- cubic Ga₈As₇N (F4̄3m): ML-DFT-r2SCAN phonon free energy at 100 K 33 meV per atom